ML-r2SCAN+rVV10 gives SrNiCu (#150) an incompressibility of 58 GPa.
an ML model of the study of a defect (r2SCAN, against HSE06's band edges) predicts that the point defect Li<sub>Be</sub> in BeTe (#216) (remark: further charges may be stable) has a ΔE<sub>f</sub> of the defect at midgap under optimal growth conditions for its formation of 0.1 eV.
ML-r2SCAN+rVV10 predicts that Cu<sub>3</sub>HgI<sub>3</sub> (#12) has an incompressibility of 16 GPa.
ML-r²SCAN predicts that a-Al–La–O–N (35.1 at.% Al, 7.2 at.% La, 46.2 at.% O and 11.5 at.% N) (remark: a learned potential made the glass) has a low-frequency dielectric constant of 12.
ML-r2SCAN+rVV10 with HSE06 band edges predicts that the Al<sub>3</sub>Sc(111)–rock salt-structured LiF(001) interface has a Schottky barrier Φ<sub>n</sub> of 5.3 eV.
ML-r2SCAN+U gives Ni2HfO4 (Fd-3m) (remark: without LO-TO splitting) a highest optical phonon frequency at Γ of 743 cm^-1.
ML-PBEsol+SOC gives LaSn (Cmcm) an electron-phonon resistivity at 300 K of 56 uOhm cm.
ML-r2SCAN with HSE06 band edges predicts that the point defect N<sub>Se</sub> in CuAlSe<sub>2</sub> (#33) (remark: further charges may be stable) has an acceptor ionization energy (0/-) of 0.4 eV.
ML-DD-RSH-CAM gives the point defect Vac<sub>Sb</sub> in BaSr<sub>2</sub>Sb<sub>2</sub> (#84) (remark: further charges may be stable) an E(+/0) - E<sub>VBM</sub> of 1.7 eV.
ML-r2SCAN+rVV10 with HSE06 band edges gives HfZrO<sub>4</sub>(001) (P2<sub>1</sub>) [ferroelectric hafnia (100)] on a WSe<sub>2</sub>(0001) (P6<sub>3</sub>/mmc) substrate a ΔE<sub>v</sub> (HfZrO<sub>4</sub> relative to WSe<sub>2</sub>) of -3.4 eV.
ML-r²SCAN gives ZrRhIr (P63/mmc) an unscreened plasma frequency of 4.6 eV.
ML-BEEF-vdW predicts that Hf<sub>3</sub>V<sub>2</sub>Ga<sub>3</sub> (#193) has an E<sub>f</sub> of -0.4 eV/atom.